Approximate values from a learned model for real and hypothetical materials

Pd(111)/1L-MoS2 | ML-r2SCAN+rVV10 with HSE06 band edges (remark: this method failed a lab check) | electron barrier 0.93 eV
Co(10-10)/1L-antimonene | ML-r2SCAN+rVV10 with HSE06 band edges (remark: this method failed a lab check) | electron barrier 0.90 eV
Cu(100)/1L-ZrS3 | ML-r2SCAN+rVV10 with HSE06 band edges (remark: this method failed a lab check) | electron barrier 0.25 eV
monolayer SnSe2 on Au(111) | ML-r2SCAN+rVV10 with HSE06 band edges (remark: this method failed a lab check) | electron barrier 0.04 eV
HfSiS/1L-WSSe (S side down) | ML-r2SCAN+rVV10 with HSE06 band edges (remark: this method failed a lab check) | electron barrier 0.79 eV
Os(0001)/1L-α-In2Se3 (octahedral In down) | ML-r2SCAN+rVV10 with HSE06 band edges (remark: this method failed a lab check) | electron barrier -0.21 eV
PdTe2/1L-PtS2 | ML-r2SCAN+rVV10 with HSE06 band edges (remark: this method failed a lab check) | electron barrier 0.74 eV
ZrSiS/1L-ZrNCl | ML-r2SCAN+rVV10 with HSE06 band edges (remark: this method failed a lab check) | electron barrier 0.34 eV